Neural-network predictions for possibly hypothetical materials (not first-principles results):

crystal, symmetry, case, method, remark, result
C16H13Br2ClN2O3, P21, -, ML-r²SCAN+rVV10, -, valence-band hole effective mass 9.7 m0
CuGa5Se4, I-4, (100) face, ML-r²SCAN+rVV10, -, surface formation energy 0.60 J m-2
body-centered cubic Ra(100)/cubic GaSb(110) interface, -, -, ML-r²SCAN+rVV10, this method failed a lab check, ideal work of separation (W_sep) 1.20 J m-2
a-(HfO2)0.773(Y2O3)0.227, -, -, ML-r²SCAN with HSE06's shift, a learned potential made the glass; this method failed a lab check, estimated Tauc band gap 5.49 eV
Sc2Fe8Te, Amm2, -, ML-r2SCAN meta-GGA, -, formation energy per atom -0.11 eV/atom
ordered Si1.2Ge1.8Pt, P321, (10-10) face, ML-r2SCAN meta-GGA, -, work function φ 4.74 eV
a-Si0.67Al0.33O1.57N0.17, -, -, ML-r2SCAN meta-GGA, a learned potential made the glass, formation energy -2.74 eV/atom
La2Pd4Ti3, Cmce, (110) face, ML-r2SCAN meta-GGA, -, work function φ 3.15 eV
a-SiO2/a-HfO2 interface with WO_x interlayer (W dose 10.9×10¹⁴ cm⁻²), -, -, ML-r2SCAN meta-GGA, a learned potential made the glass; this method failed a lab check; the HfO2 is largely crystalline, ΔVt -0.222 V
KSbB2O6, Pmn21, -, ML-HSE06 hybrid DFT, -, high-frequency dielectric constant ε∞ 2.65
Ca3MoN3, P63/m, -, ML-r2SCAN meta-GGA, -, estimated E_gap 0.00 eV
YTiAu6, Pmm2, -, ML-r2SCAN meta-GGA, -, estimated E_gap 0.00 eV
LaTe bilayer, -, -, ML-r²SCAN+rVV10, this method failed a lab check, work of adhesion (Wad) 0.353 J m-2
LiPr(SO4)2, P21/c, -, ML-r2SCAN meta-GGA, -, total (electronic + ionic) dielectric constant 7.8
beryllium in hexagonal close-packed cobalt at 600 K, -, -, ML-r2SCAN meta-GGA, -, grain boundary segregation free energy -0.28 eV
Hf5In, P4/mmm, (113) surface, ML-RPBE, -, E_ads(O) from RPBE -3.12 eV
Sr3Mo2Rh2O10, P4/mmm, -, ML-HSE06 hybrid DFT, -, estimated E_gap 0.00 eV
Nb on SiGe(001), -, -, ML-r2SCAN meta-GGA, -, specific interfacial energy 0.01 J m-2
"hexagonal Hf(10-10)/PbFCl-type LaSF(101), coincidence cell 3", -, -, ML-r²SCAN+rVV10 with HSE06 band edges, this method failed a lab check, n-type Schottky barrier height -0.25 eV
GdI4, C2/m, -, ML-r2SCAN meta-GGA, -, estimated E_gap 1.80 eV
CsCaZrF7, Cmcm, -, ML-r2SCAN meta-GGA, -, formation energy per atom -3.89 eV/atom
Hf3SiO8, P-43m, N on Si's site, ML-r²SCAN with HSE06 band edges, further charges may be stable, transition level ε(0/-1) measured from the VBM 2.81 eV
Ni3B on GaP(110), -, -, ML-r2SCAN meta-GGA, -, specific interfacial energy 0.84 J m-2
amorphous As84Sr16 oxide, -, -, ML-r2SCAN meta-GGA, a learned potential made the glass, estimated electronic gap counting tail states 3.15 eV
ordered PtSe0.25S0.75, I-42m, -, ML-r2SCAN meta-GGA, -, valence-band hole effective mass 0.97 m0
Mg2PN3, Cmc21, Li_Mg defect, ML-DD-RSH-CAM, further charges may be stable, transition level ε(0/-1) measured from the VBM 1.09 eV
AgZn3GaS5, P1, Si_Ga defect, ML-HSE06 hybrid DFT, further charges may be stable, transition level ε(+1/0) measured from the VBM 2.84 eV
Ge3O3N2, Cm, Cl_O defect, ML-r²SCAN with HSE06 band edges, further charges may be stable, transition level ε(+1/0) measured from the VBM 3.48 eV
In0.8125Ga0.1875As0.8125Sb0.1875/InxGa1−xAs (x = 0.75) heterojunction on a (110) GaSb substrate, -, -, ML-HSE06 + spin-orbit coupling, this method failed a lab check, electron barrier from In0.8125Ga0.1875As0.8125Sb0.1875 into In0.75Ga0.25As -0.14 eV
Sr2NiO3Cl, P4/nmm, -, ML-r²SCAN+U, -, shear modulus G 41.5 GPa
D0a Cu3Al(001)/cubic ZrO2(111) interface, -, -, ML-r²SCAN+rVV10, this method failed a lab check, ideal work of separation (W_sep) 0.97 J m-2
RuAl(110) bonded to SnO2-terminated cubic perovskite-type BaSnO3(001), -, -, ML-r²SCAN+rVV10 with HSE06 band edges, -, n-type Schottky barrier height -0.26 eV